Estimated by a model fitted to DFT

{"compound": "P21/m ZrSe3(101) on Pnma YScO3(001)", "method": "surrogate r2SCAN+rVV10", "work of separation [J/m²]": 0.8}
{"compound": "Ti5Si3(10-11)/Ta(110) stack", "method": "surrogate r2SCAN+rVV10", "work of separation [J/m²]": 4.2}